Properties predicted by machine learning for possibly hypothetical materials (not simulated directly)

Calculations on W(110) in contact with MnP-structured PdSi(111) with ML-r²SCAN+rVV10 yield a metal–substrate distance of 1.92 angstrom. Calculations on Cd(0001) in contact with YB-terminated aluminium diboride-structured YB2(11−21) with ML-r²SCAN+rVV10 yield a metal–substrate distance of 1.87 angstrom. Calculations on Os(0001) in contact with CrB-structured YSi(010) with ML-r²SCAN+rVV10 yield a metal–substrate distance of 2.34 angstrom. Calculations on Os(0001) on AlPO4(10−12) (berlinite structure) with ML-r²SCAN+rVV10 yield a metal–substrate distance of 1.92 angstrom. Calculations on Al3Sc(111) in contact with ZrO2(101) (tetragonal zirconia type) with ML-r²SCAN+rVV10 yield a metal–substrate distance of 1.55 angstrom. With ML-r²SCAN+rVV10, we obtain for Pt(001) in contact with ζ-Fe2N-structured W2C(101) a metal–substrate distance of 1.75 angstrom. Calculations on Ce(111) in contact with monoclinic tungsten trioxide-structured WO3(010) with ML-r²SCAN+rVV10 yield a metal–substrate distance of 1.02 angstrom. With ML-r²SCAN+rVV10, we obtain for Pt(001) on TaC(110) (rock salt structure) a metal–substrate distance of 1.96 angstrom. Calculations on Co(0001) in contact with spinel-structured MgGa2O4(001) with ML-r²SCAN+rVV10 yield a metal–substrate distance of 2.16 angstrom. Calculations on RuAl(110) in contact with ilmenite-structured MgTiO3(10−14) with ML-r²SCAN+rVV10 yield a metal–substrate distance of 1.47 angstrom. With ML-r²SCAN+rVV10, we obtain for Cu3Au(111) in contact with orthorhombic perovskite-structured CaSnO3(001) a metal–substrate distance of 1.68 angstrom. With ML-r²SCAN+rVV10, we obtain for Pt(111) in contact with fluorite-structured NiSi2(110) a metal–substrate distance of 1.89 angstrom. With ML-r²SCAN+rVV10, we obtain for Al(111) on ScPO4(100) (zircon structure) a metal–substrate distance of 2.11 angstrom. With ML-r²SCAN+rVV10, we obtain for Rh(001) in contact with Ta-terminated TaN(10−12) (tungsten carbide type) a metal–substrate distance of 1.66 angstrom. With ML-r²SCAN+rVV10, we obtain for RuAl(110) in contact with In2O3(0001) (corundum type) a metal–substrate distance of 1.90 angstrom. With ML-r²SCAN+rVV10, we obtain for Tl(0001) on MoO2(−101) (tugarinovite structure) a metal–substrate distance of 2.27 angstrom.